monolayer PbI2 on Co(10-10)
functional: ML-r2SCAN+rVV10
unrelaxed interfacial cleavage energy: 0.58 J/m^2

monolayer ZrNCl on Pt(110)
functional: ML-r2SCAN+rVV10
unrelaxed interfacial cleavage energy: 0.55 J/m^2

PtTe$_2$–ML HfSe$_2$ interface
functional: ML-r2SCAN+rVV10
unrelaxed interfacial cleavage energy: 0.26 J/m^2

Pt(110)–ML BiOI interface
functional: ML-r2SCAN+rVV10
unrelaxed interfacial cleavage energy: 0.95 J/m^2

As(01$\bar{1}$2)–ML BiOBr interface
functional: ML-r2SCAN+rVV10
unrelaxed interfacial cleavage energy: 0.27 J/m^2

Ag(100)–ML WSi$_2$N$_4$ interface
functional: ML-r2SCAN+rVV10
unrelaxed interfacial cleavage energy: 0.43 J/m^2

Ga(010)–ML antimonene interface
functional: ML-r2SCAN+rVV10
unrelaxed interfacial cleavage energy: 0.97 J/m^2

TiTe$_2$–ML InSe interface
functional: ML-r2SCAN+rVV10
unrelaxed interfacial cleavage energy: 0.25 J/m^2

Au(111)–ML MoTe$_2$ interface
functional: ML-r2SCAN+rVV10
unrelaxed interfacial cleavage energy: 0.77 J/m^2

Pt$_3$Sn(111)–ML MoTe$_2$ interface
functional: ML-r2SCAN+rVV10
unrelaxed interfacial cleavage energy: 1.14 J/m^2

monolayer PdS2 on ZrSiSe
functional: ML-r2SCAN+rVV10
unrelaxed interfacial cleavage energy: 0.28 J/m^2

Os(0001)–ML PbI$_2$ interface
functional: ML-r2SCAN+rVV10
unrelaxed interfacial cleavage energy: 0.61 J/m^2

HfTe$_2$–ML h-BN interface
functional: ML-r2SCAN+rVV10
unrelaxed interfacial cleavage energy: 0.25 J/m^2

Sb(01$\bar{1}$2)–ML MoSSe (S side down) interface
functional: ML-r2SCAN+rVV10
unrelaxed interfacial cleavage energy: 0.37 J/m^2

TaSe$_2$–ML ZrSe$_2$ interface
functional: ML-r2SCAN+rVV10
unrelaxed interfacial cleavage energy: 0.26 J/m^2

NbC(100)–ML WSe$_2$ interface
functional: ML-r2SCAN+rVV10
unrelaxed interfacial cleavage energy: 0.57 J/m^2